Learned estimates of DFT results for real and hypothetical materials.

| formula | space group | system | functional | result |
|---|---|---|---|---|
| Be2V2O7 | P-1 | (1-20) surface, from the bulk band edges | ML-r2SCAN meta-GGA | electron affinity χ 5.45 eV |
| tetragonal Cu2NiSi | I-4m2 | - | ML-r2SCAN meta-GGA | cohesive energy 4.44 eV per atom |
| BaMnSe2 | Pnma | - | ML-r2SCAN meta-GGA | electron effective mass mn* (density of states) 0.83 m_0 |
| hexagonal Zr3Au2CuZn3 | P-62m | - | ML-r2SCAN meta-GGA | volume-specific absorption cross-section σ_abs/V of a small sphere in H₂O (400–700 nm) 15.9 μm²/μm³ |
| monoclinic Hf3Ni2Ga4 | C2/m | - | ML-r2SCAN meta-GGA | cohesive energy 5.01 eV per atom |
| rhombohedral Zn3Cr2Te6 | R3 | - | ML-r2SCAN shifted to the HSE06 gap with spin–orbit coupling | direct-transition absorption coefficient α(589 nm) 20.2 per μm |
| tetragonal Co4Ga3Ge | P4/mmm | - | ML-r2SCAN meta-GGA | unscreened Drude plasma frequency ħω_p 4.77 eV |
| R-3m MgAl2Se4(0001) on F-43m GaAs(100), fit 2 | - | - | ML-r2SCAN+rVV10 with HSE06 band edges | Ec(MgAl2Se4) - Ec(GaAs) -0.65 eV |
| BAlTeO6 | P312 | - | ML-r2SCAN+U | (e31,f²/ε)_max 0.61 GPa |
| LuFeF5 | Cmcm | - | ML-r2SCAN with spin–orbit coupling | conduction-electron spin splitting 0.0 meV |
| tetragonal Zr4NbGe3 | I4/mcm | - | ML-r2SCAN meta-GGA | bulk resistivity × electron mean free path 22.0 ×10⁻¹⁶ Ω m² |
| Hf4SnN2Sb | C2/m | - | ML-r2SCAN meta-GGA | width of the photon-energy range with hyperbolic dispersion 0.000 eV |